Estimates, from a fitted model

ML-estimated T_m [K]
CuSiP: 1208
NbCs: 820
SmLaO3: 2512
Ta3Ru: 2584
Ge2H2O3: 503
Gd3MgCu15: 1279
BaGa2GeO6: 1717
Hf5Si3: 2824
Na9BaIn5Se13: 1054
Ca2BaSi2O7: 1901
CeSiNi2: 1584
Ti26Sn9Ru8: 1714
Rb9La3Pd2Br18Cl4: 801
TaCu2: 1535
CeAg8O6 (space group No. 148): 1159
Sn0.81In0.19Bi2Te4: 845
CaSO3 (space group P21/m): 1177
Li3Pt5: 1550
S2I2Rh3: 1073
Ho2Ta: 1768
CsTcS4 (space group No. 88): 876
Li3Ga2F9: 943
EuS3Sm: 1758
KGdSbF9: 810